# Learned estimates of DFT results for materials that may not exist (not first-principles results)

formula, symmetry, case, method, remark, result
Mg2GeSe4, Pnma, N on Ge's site, ML-r2SCAN with HSE06 band edges, further charges may be stable, (+1/0) defect level above the top of the valence band 1.05 eV
Zn0.625Cd0.375S0.5Se0.5/Al0.625Ga0.375As0.75P0.25 on GaAs(001), -, -, ML-HSE06 + SOC, this method failed a lab check, band offset CBM(Al0.625Ga0.375As0.75P0.25) − CBM(Zn0.625Cd0.375S0.5Se0.5) 0.50 eV
CaPtSr2, "Cmcm, #63", (011) slab, ML-RPBE, -, hydrogen adsorption energy calculated with the RPBE functional -0.50 eV
Bi2Pd2Sr, "P2_1/m, #11", -, ML-r2SCAN, -, electron-phonon resistivity at 300 K 41.5 μΩ-cm
Zr5Si3/SiGe (001) Schottky contact, -, -, ML-r2SCAN with HSE06 band edges, this method failed a lab check, electron Schottky barrier 0.50 eV
film of cubic SrCl2 (111) on tetragonal GeO2 (100), -, -, ML-r2SCAN+rVV10 with HSE06 band edges, -, band offset VBM(SrCl2) − VBM(GeO2) 1.08 eV
tricalcium phosphate (Ca3(PO4)2), "R-3, #148", (01-12) slab, ML-r2SCAN, -, surface energy 0.83 J/m²
Ba2Cl12CoCs3Mn, "P2_1/c, #14", -, ML-r2SCAN+U+rVV10, -, hole effective mass mh* 9.9 m_0
ordered Cd0.5Mg0.5F2, "I4_1/a, #88", antisite cadmium on the magnesium sublattice (Cd_Mg), ML-r2SCAN with HSE06 band edges, further charges may be stable, (+1/0) defect level above the top of the valence band 1.53 eV
GdLuO5Sn, "I-4m2, #119", -, ML-r2SCAN+U, -, conduction-band effective mass 0.42 m_0
a-In0.69Mg0.21W0.1O1.545, -, -, ML-r2SCAN, a learned potential made the glass, static dielectric constant 16.3
C12H18N2Zn, "P-1, #2", (011) slab, ML-r2SCAN, -, VBM depth below vacuum 4.81 eV
Be2MgO8P2, "P-31c, #163", -, ML-r2SCAN, -, E_form -2.74 eV per atom
ordered TcSe0.5S1.5, "P3m1, #156", -, ML-GW (G0W0 from r2SCAN), -, estimated band gap 1.12 eV
Ba9Ca3LaY3, P4/mmm, -, ML-r2SCAN, -, plasma frequency 1.47 eV
chalcopyrite silver indium telluride, -, antisite indium on the tellurium sublattice (In_Te), ML-HSE06, further charges may be stable, acceptor ionization energy (0/-1) 0.80 eV
CoLa2O6Te, "P2_1/c, #14", at T = 300 K, ML-r2SCAN+U, -, lattice thermal conductivity κ_pure of isotopically pure material 2.87 W m⁻¹ K⁻¹
In3S4, Fd-3m, -, ML-r2SCAN, -, E_form -0.67 eV per atom
Cd2TeSe, P-4m2, "neutral Se vacancy, Se-rich", ML-r2SCAN+rVV10, -, defect formation enthalpy ΔHf 3.01 eV
tetragonal NbAs (001)/tetragonal MoO2 (101) stack, -, -, ML-r2SCAN+rVV10, this method failed a lab check, separation work 3.82 J/m²
RbF(H2O)2 in bilayer form, -, -, ML-r2SCAN+rVV10, this method failed a lab check, interfacial work of separation 0.551 J/m²
In2Np, "P6/mmm, #191", (10-10) slab, ML-RPBE, -, RPBE adsorption energy of OH -0.92 eV
BeS5Zn4, "I-4m2, #119", sulfur-site nitrogen (N_S), ML-r2SCAN with HSE06 band edges, further charges may be stable, acceptor ionization energy (0/-1) 0.31 eV
niobium (Nb), "Im-3m, #229", dilute-limit Y incorporation, ML-r2SCAN, -, dissolution energy from the elemental solute 1.49 eV
Ag9Au10Ba8Pb12, "C2/c, #15", -, ML-r2SCAN, -, E_form -0.48 eV per atom
C6KNb12O6, "P-31m, #162", (11-20) slab, ML-r2SCAN, -, E_vac − EF 3.60 eV
Bi2GeSe5, Pnma, -, ML-r2SCAN+rVV10, -, estimated band gap 0.70 eV
AgBiCs10Cu4Nb4Te20, "C2, #5", -, ML-HSE06, -, estimated band gap 1.18 eV
I-42d ZnSiAs2(110) on I41/amd In2S3(001), -, -, ML-r2SCAN+rVV10 with HSE06 band edges, -, band offset VBM(ZnSiAs2) − VBM(In2S3) 1.50 eV
In2NiY, "Cmcm, #63", -, ML-r2SCAN, -, electron-phonon resistivity at 300 K 23.1 μΩ-cm
Rh2RuTa, "P4/mmm, #123", (102) slab, ML-PBEsol, -, E_vac − EF 4.81 eV
Cs2PaSe4Tl2, "C2/m, #12", -, ML-HSE06, -, estimated band gap 1.89 eV